Estimated by a model fitted to DFT

ML-estimated HSE06 gives a vacant O site and As on the Hf sublattice on neighbouring sites in polar orthorhombic HfO2 an equilibrium binding energy at the conduction band's bottom of 0.97 eV.